Estimated by a model fitted to DFT

1. Pn-3m SiC2N4(100) on Fm-3m NaCl(110): ML-estimated r2SCAN+rVV10 work of separation 0.41 J/m²
2. P42/mnm RuO2(110)/Fm-3m LiF(100) interface: ML-estimated r2SCAN+rVV10 (remark: this method failed a lab check: work of separation) work of separation 0.66 J/m²
3. F-43m CdSe(111)A on P-3m1 BaMg2P2(0001): ML-estimated r2SCAN+rVV10 work of separation 1.06 J/m²
4. Pm-3n Mo3Ga(111) on Pm-3n V3Ge(111): ML-estimated r2SCAN+rVV10 work of separation 5.65 J/m²